orthorhombic O2ZnAl (space group Pmc2_1)
functional: ML-DFT (r2SCAN)
formation energy: -2.36 eV per atom

orthorhombic Ba2BeO3 (space group Imm2), H interstitial defect (H_i)
functional: ML-hybrid DFT (HSE06)
remark: further charges may be stable
transition level above valence band (+1/0): 2.86 eV

cubic Nb6NiGe (space group Pm-3)
functional: ML-DFT (r2SCAN)
estimated band gap: 0.00 eV

Cd6VSi11O30 (space group P1)
functional: ML-r2SCAN+U
estimated band gap: 1.70 eV

K0.5Na0.5NbO3/KTa0.5Sb0.5O3 heterojunction grown on SrZr0.25Ti0.75O3(001)
functional: an ML model of a dielectric-dependent hybrid+SOC
remark: this method failed a lab check
electron barrier from the first layer into the second: 1.60 eV

triclinic HgCaIn2Ga2Si2As2P6 (space group P1)
functional: ML-r2SCAN+rVV10
formation energy: -0.40 eV per atom

a-Ge30Se41Te29
functional: ML-r2SCAN+rVV10
remark: a learned potential made the glass
Young's modulus: 17.7 GPa

Pt(001) on a C(0001) (graphite structure) substrate
functional: ML-r2SCAN+rVV10
remark: this method failed a lab check
work of separation: 0.61 J/m²

monoclinic SrCaCuS3 (space group C2/m)
functional: ML-r2SCAN and HSE06
static dielectric constant: 13.4

LaScO3/LaGa0.5Sc0.5O3 heterojunction grown on KTa0.25Nb0.75O3(001)
functional: an ML model of a dielectric-dependent hybrid+SOC
remark: this method failed a lab check
electron barrier from the first layer into the second: 0.34 eV

film of TiSi(001) on Ba4Sb2O(001)
functional: ML-r2SCAN+rVV10 with HSE06 band edges
remark: this method failed a lab check
electron barrier: 0.28 eV

Co3O7F2 (space group C2)
functional: ML-DFT (r2SCAN)
bulk modulus: 105 GPa